C4H10N4Ge2O7 (P-1, triclinic)
functional: ML-r²SCAN
r²SCAN energy gap without spin-orbit interaction: 4.74 eV

La3MgSi (C2/m)
functional: ML-r²SCAN
A^U: 1.11

Sr4Hf3TiAs8O32 (C2/m, monoclinic)
functional: ML-r2SCAN shifted to the HSE06 gap
birefringence at a wavelength of 589 nm: 0.037

Sc2Pd21Ge6 (Fm-3m, cubic)
functional: ML-r²SCAN
DOS at EF: 0.348 per eV per atom

GeSi3O8 (P3221, trigonal), Sb incorporated on the Ge sublattice
functional: ML-HSE
remark: further charges may be stable
transition level ε(-/0) measured down from the CBM: 2.69 eV

LaSc4In5 (Pm, monoclinic)
functional: ML-r²SCAN
bulk-to-shear modulus ratio: 2.33

Bi2AuSi (Pmmn, orthorhombic)
functional: ML-r²SCAN
rms electron group velocity at EF: 9.2 ×10⁵ m/s

PtSi(011)/Mg2Sn(110)
functional: ML-r2SCAN+rVV10
interface dipole barrier: 1.09 eV

Pt5H4N2O7U (P21/c, monoclinic)
functional: ML-r2SCAN+rVV10 shifted to the HSE06 gap
static refractive index n(0): 2.60

Ca2Ni7 (R-3m, rhombohedral)
functional: ML-r²SCAN
volume: 13.9 A^3/atom

Ba3N2 (barium nitride) (P-3m1, trigonal)
functional: ML-r²SCAN
ρ_calc: 5.20 g/cm^3

Ta4ZnN2Ga (P-6m2, hexagonal)
functional: ML-r²SCAN
elastic stiffness C33: 331 GPa

Sr2HfO4 (I4/mmm, tetragonal), neutral Hf vacancy, Hf-rich regime
functional: ML-r²SCAN
ΔM_net: 1.49 Bohr magnetons

Li12O4ICl3 (Im-3m, cubic)
functional: ML-r2SCAN+U
elastic stiffness C12: 28 GPa

ScPtTe (P42/m), (100) surface
functional: ML-r²SCAN
estimated band gap energy at the crystal face: 0.25 eV

Gd3In5O12 (Ia-3d, cubic)
functional: ML-HSE
sub-bandgap reflectance: 0.110

Sr2GeSe4 (P21/m)
functional: ML-r2SCAN+rVV10
electron effective mass me* along the c direction: 0.52 m0

Ca3Al2As4 (C2/c), Si on Al's site
functional: ML-HSE
remark: further charges may be stable
transition level ε(-/0) measured down from the CBM: 0.30 eV

CsBaPO4 (P2)
functional: ML-r²SCAN
e⁻ polaron eff. mass: 1.15 m0

Li9B3As2N4 (P42/mnm, tetragonal)
functional: ML-r2SCAN shifted to the HSE06 gap + SOC
long-wavelength Δn: 0.209

Pd2IrAl (P4/mmm, tetragonal)
functional: ML-r²SCAN
T_lum (film thickness 10 nm): 19.3 %

Pd2ZnSi (I4/mmm, tetragonal)
functional: ML-r²SCAN
elastic stiffness C44: 58.8 GPa

Sc2MoPt2Cu (Ibam, orthorhombic)
functional: ML-r²SCAN
estimated band gap including spin-orbit coupling: 0.00 eV

CaMnIrO6 (P312, trigonal)
functional: ML-r2SCAN+U shifted to the HSE06 gap
long-wavelength Δn: 0.39

Ga4PdSi3 (Pmm2, orthorhombic)
functional: ML-r²SCAN
shear sound velocity: 2.68 km/s

ZnCrTiSe3S (Imm2)
functional: ML-r2SCAN+rVV10 and r2SCAN
largest shear piezoelectric modulus d: 4.2 pC/N

Y4Sn9Sb6Pd13 (Pm, monoclinic)
functional: ML-r²SCAN
imaginary dielectric function ε2 (interband only) at 0.75 eV: 43.8

CsK2I4 (P4, tetragonal)
functional: ML-r2SCAN+rVV10
hole effective mass mh* in the (001) plane: 7.2 m0

AsB3 (P-43m, cubic)
functional: ML-r2SCAN with independent particles and HSE06's gap
Abbe number: 16.0

(100)-oriented C7H9Cl4Hg2IO surface (P-1, triclinic), from the bulk band edges
functional: ML-HSE
electron affinity (EA): 3.59 eV

Zr2TcCu (Fm-3m, cubic)
functional: ML-r²SCAN
rms electron group velocity at EF: 4.81 ×10⁵ m/s

AgAl5Se4S4 (C2, monoclinic)
functional: ML-r2SCAN+rVV10 and r2SCAN
largest thickness-shear coupling k²: 1.9 %